compound & theory & remark & n-SBH [eV] \\
\hline
Zr$_2$Ga/diamond (111) interface & ML-r²SCAN with HSE06 band edges & this method failed a lab check & 4.0 \\
WN/ZnO (0001) interface & ML-r²SCAN with HSE06 band edges & this method failed a lab check & -0.6 \\
LaZn5 on GaSb(110) & ML-r²SCAN with HSE06 band edges & this method failed a lab check & 0.3 \\
Hf$_2$Ga$_3$/O-terminated diamond (111) interface & ML-r²SCAN with HSE06 band edges & this method failed a lab check & 3.5 \\
MoNi$_3$/AlN (10-10) interface & ML-r²SCAN with HSE06 band edges & this method failed a lab check & 2.9 \\
PdSn/SiGe (110) interface & ML-r²SCAN with HSE06 band edges & this method failed a lab check & 0.8 \\
YIr/ZnSe (001) interface & ML-r²SCAN with HSE06 band edges & this method failed a lab check & 0.6 \\
Lu5Si3 on O-terminated diamond(110) & ML-r²SCAN with HSE06 band edges & this method failed a lab check & 3.1 \\